Surrogate-model predictions (not simulated directly)

1. CaAu3Pd4 (P4/mmm): ML-DFT-r2SCAN energy of formation -0.4 eV per atom
2. triclinic C₁₄H₁₅NO₄ (P-1): ML-r²SCAN+rVV10 hole mass 10 m_e
3. amorphous GeSbTe (atomic ratio Ge:Sb:Te = 46:14:40): ML-DFT-HSE06 (remark: a learned potential made the glass) predicted gap without tail states 1.2 eV
4. monoclinic Ag₂ZnSnTe₂Se₂ (C2), at 300 K: ML-r²SCAN+rVV10 isotopically pure lattice thermal conductivity 0.7 W/(m K)
5. InₓAl₁₋ₓAs (x = 0.875)–Al₀.₆₂₅Ga₀.₃₇₅As₀.₃₇₅Sb₀.₆₂₅ heterointerface on a (001) In₀.₀₆₂₅Ga₀.₉₃₇₅As substrate: ML-HSE06 with spin–orbit coupling (remark: this method failed a lab check) electron barrier from the first layer into the second 0.7 eV
6. tetragonal Al₂S₃ (I4₁/amd), (001) face: ML-DFT-r2SCAN ionization potential 6.1 eV
7. orthorhombic Ni₂HfSi (Pnma), (100) face: ML-DFT-r2SCAN work function 3.5 eV
8. Ba6Ca4Hf5Te10O10 (P-1), (01-1) surface, from the bulk band edges: ML-DFT-HSE06 ionization potential 4.5 eV